glassy Co$_4$Zn$_{47}$Zr$_{49}$ | ML-DFT-r2SCAN (remark: a learned potential made the glass) | average bond length d$_{avg}$: 2.960 Å
H$_{34}$N$_{13}$P$_{53}$ glass (2.266 g/cc) | ML-r2SCAN+rVV10 (remark: a learned potential made the glass) | average bond length d$_{avg}$: 2.073 Å
glassy B$_8$Co$_{20}$Pt$_{31}$W$_{41}$ | ML-DFT-r2SCAN (remark: a learned potential made the glass) | average bond length d$_{avg}$: 2.704 Å
amorphous Sr33C22B32H13 at 2.275 g/cm³ | ML-r2SCAN+rVV10 (remark: a learned potential made the glass) | average bond length d$_{avg}$: 2.327 Å
glassy B$_{15}$Co$_{42}$Fe$_{36}$Zr$_7$ | ML-DFT-r2SCAN (remark: a learned potential made the glass) | average bond length d$_{avg}$: 2.517 Å
glassy Al$_{65}$As$_{17}$Ge$_{18}$ | ML-r2SCAN+rVV10 (remark: a learned potential made the glass) | average bond length d$_{avg}$: 2.571 Å
Ti$_{0.45}$Ta$_{0.35}$Zr$_{0.2}$O$_{2.175}$ glass | ML-r2SCAN+rVV10 (remark: a learned potential made the glass) | average bond length d$_{avg}$: 1.992 Å
Zr$_{0.48}$Bi$_{0.42}$Ti$_{0.1}$O$_{1.79}$ glass | ML-r2SCAN+rVV10 (remark: a learned potential made the glass) | average bond length d$_{avg}$: 2.177 Å
Si$_{0.92}$N$_{0.08}$ glass (2.417 g/cc) | ML-r2SCAN+rVV10 (remark: a learned potential made the glass) | average bond length d$_{avg}$: 2.282 Å
amorphous Ba30Te65Se5 | ML-r2SCAN+rVV10 (remark: a learned potential made the glass) | average bond length d$_{avg}$: 2.907 Å
Ga$_9$Se$_{29}$Sr$_{50}$Te$_{12}$ glass | ML-r2SCAN+rVV10 (remark: a learned potential made the glass) | average bond length d$_{avg}$: 2.891 Å
amorphous Bi59Hf22Zr19 oxide | ML-r2SCAN+rVV10 (remark: a learned potential made the glass) | average bond length d$_{avg}$: 2.211 Å
Ga$_{0.72}$In$_{0.16}$Al$_{0.07}$Zn$_{0.05}$O$_{1.475}$ glass | ML-r2SCAN+rVV10 (remark: a learned potential made the glass) | average bond length d$_{avg}$: 1.938 Å
Hf$_{0.84}$La$_{0.12}$Sr$_{0.04}$O$_{1.9}$ glass | ML-r2SCAN+rVV10 (remark: a learned potential made the glass) | average bond length d$_{avg}$: 2.180 Å
amorphous In75Na25 oxide | ML-r2SCAN+rVV10 (remark: a learned potential made the glass) | average bond length d$_{avg}$: 2.206 Å
amorphous Hf92Y8 oxide | ML-r2SCAN+rVV10 (remark: a learned potential made the glass) | average bond length d$_{avg}$: 2.122 Å
Ga$_{13}$H$_{10}$N$_{17}$Zr$_{60}$ glass (2.615 g/cc) | ML-r2SCAN+rVV10 (remark: a learned potential made the glass) | average bond length d$_{avg}$: 2.473 Å
B$_{0.61}$Ba$_{0.32}$Hf$_{0.07}$O$_{1.375}$ glass | ML-r2SCAN+rVV10 (remark: a learned potential made the glass) | average bond length d$_{avg}$: 2.210 Å
Ge$_5$Se$_{18}$Si$_{21}$Te$_{56}$ glass | ML-r2SCAN+rVV10 (remark: a learned potential made the glass) | average bond length d$_{avg}$: 2.531 Å
amorphous Ge24Sn9Se67 | ML-r2SCAN+rVV10 (remark: a learned potential made the glass) | average bond length d$_{avg}$: 2.437 Å
amorphous Si62Al21B17 oxynitride with 72% N | ML-r2SCAN+rVV10 (remark: a learned potential made the glass) | average bond length d$_{avg}$: 1.711 Å
glassy Al$_{57}$C$_4$Mg$_{39}$ (2.463 g/cc) | ML-r2SCAN+rVV10 (remark: a learned potential made the glass) | average bond length d$_{avg}$: 2.530 Å
glassy Fe$_{67}$Hf$_{21}$Si$_{12}$ | ML-DFT-r2SCAN (remark: a learned potential made the glass) | average bond length d$_{avg}$: 2.693 Å
Al$_{0.85}$Sc$_{0.15}$O$_{1.5}$ glass | ML-r2SCAN+rVV10 (remark: a learned potential made the glass) | average bond length d$_{avg}$: 1.864 Å